These calculated values have been blurred a little, so none is exact

crystal & space group & case & method & position of the +1/-1 level above the VBM [eV] \\
\hline
alpha-quartz SiO2 & P3221 & As on Si's site next to Ge on Si's site & approximate HSE06 & 4.38 \\